Estimates from a network trained on simulations (not first-principles results):

ML-HSE run on Li2Nb2MoWO12 (P-421m) finished: predicted band gap = 3.56 eV